# Predictions of a model fitted to DFT for possibly hypothetical materials (not first-principles results)

ZrO2/crystalline Au3Ta interface, with 2 O/nm² at the interface | ML-r2SCAN (remark: a learned potential made the glass) | unrelaxed work of separation: 2.91 J/m²
ZrO2/Cu interface | ML-r2SCAN (remark: a learned potential made the glass) | unrelaxed work of separation: 1.18 J/m²
HfO2/HfNi interface, with 2 O/nm² at the interface | ML-r2SCAN (remark: a learned potential made the glass) | unrelaxed work of separation: 3.89 J/m²
HfO2/Ru3Zr interface, with 4.5 O/nm² at the interface | ML-r2SCAN (remark: a learned potential made the glass) | unrelaxed work of separation: 3.50 J/m²